These calculated values have been blurred a little, so none is exact.

For Mg-doped Pt at 500 K, approximate r2SCAN gives the strongest segregation energy as about -0.14 eV.
The approximate r2SCAN prediction for the strongest segregation energy of Mg-doped Pd at 650 K is about 0.03 eV.
For K in Ni at 750 K, the approximate r2SCAN strongest segregation energy is -1.92 eV.
For Br-doped Mo at 850 K, we find the approximate r2SCAN strongest segregation energy to be -2.3 eV.
[approximate r2SCAN] The strongest segregation energy for C-doped W at 700 K is about -3.40 eV.
Approximate r2SCAN strongest segregation energy for Ba in Al at 450 K: -3.56 eV.
